| crystal | method | electron Schottky barrier [eV] |
|---|---|---|
| film of Rh(111) on SnO$_{2}$(101) (rutile structure) | ML-r2SCAN+rVV10 with HSE06 band edges | 0.33 |
| film of Rh(111) on ZnO(10$\bar{1}$0) (wurtzite structure) | ML-r2SCAN+rVV10 with HSE06 band edges | 0.47 |
| film of Pt(111) on MgSiN$_{2}$(100) (β-NaFeO2 structure) | ML-r2SCAN+rVV10 with HSE06 band edges | 3.65 |
| film of CuPd(110) on SrO-ended SrTiO$_{3}$(001) (cubic perovskite structure) | ML-r2SCAN+rVV10 with HSE06 band edges | 1.47 |
| film of Al$_{3}$Sc(111) on Ta$_{3}$N$_{5}$(011) (pseudobrookite structure) | ML-r2SCAN+rVV10 with HSE06 band edges | 0.07 |
| film of Na(110) on TeO$_{2}$(101) (paratellurite structure) | ML-r2SCAN+rVV10 with HSE06 band edges | 1.05 |
| film of Ir(001) on KMgF$_{3}$(110) (cubic perovskite structure) | ML-r2SCAN+rVV10 with HSE06 band edges | 4.10 |
| Pb(001) on LaInO3(100) (orthorhombic perovskite structure) | ML-r2SCAN+rVV10 with HSE06 band edges | 1.26 |
| film of In(101) on MoO$_{3}$(100) (molybdite structure) | ML-r2SCAN+rVV10 with HSE06 band edges | 0.37 |
| film of W(110) on ZnF$_{2}$(100) (rutile structure) | ML-r2SCAN+rVV10 with HSE06 band edges | 1.64 |
| film of Ga(010) on SnO$_{2}$(100) (rutile structure) | ML-r2SCAN+rVV10 with HSE06 band edges | -0.55 |
| film of Ga(010) on Sr-ended SrHfO$_{3}$(010) (orthorhombic perovskite structure) | ML-r2SCAN+rVV10 with HSE06 band edges | 2.04 |
| Al(001) on SiO2(001) (α-cristobalite structure) | ML-r2SCAN+rVV10 with HSE06 band edges | 2.78 |
| Mo(110) on InTaO4(010) (wolframite structure) | ML-r2SCAN+rVV10 with HSE06 band edges | 1.18 |
| film of Ni(001) on AlF$_{3}$(10$\bar{1}$0) (rhombohedral trifluoride structure) | ML-r2SCAN+rVV10 with HSE06 band edges | 2.70 |
| film of AgMg(110) on YOF(0001) (rhombohedral oxyfluoride structure) | ML-r2SCAN+rVV10 with HSE06 band edges | 1.96 |
| Zn(0001) on TiO2(101) (rutile structure) | ML-r2SCAN+rVV10 with HSE06 band edges | 0.37 |
| film of Os(0001) on BiOCl(001) (matlockite structure) | ML-r2SCAN+rVV10 with HSE06 band edges | 0.08 |
| film of CuAu(101) on GaN(10$\bar{1}$0) (wurtzite structure) | ML-r2SCAN+rVV10 with HSE06 band edges | 1.58 |
| film of Au(001) on ThO$_{2}$(111) (fluorite structure) | ML-r2SCAN+rVV10 with HSE06 band edges | 3.19 |
| film of Os(0001) on AlN(11$\bar{2}$0) (wurtzite structure) | ML-r2SCAN+rVV10 with HSE06 band edges | 3.16 |
| film of Co(0001) on Ga$_{2}$O$_{3}$(11$\bar{2}$0) (corundum structure) | ML-r2SCAN+rVV10 with HSE06 band edges | 0.89 |
| Ir(111) on BaSO4(001) (baryte structure) | ML-r2SCAN+rVV10 with HSE06 band edges | 4.75 |
| film of Ir(111) on KTaO$_{3}$(110) (cubic perovskite structure) | ML-r2SCAN+rVV10 with HSE06 band edges | 0.14 |